| Formula | Space group | System | Theory | E_vac − E_VBM [eV] |
|---|---|---|---|---|
| Cs3ZnH5 | I4/mcm, tetragonal | (100) facet | ML-DFT-r2SCAN | 3.46 |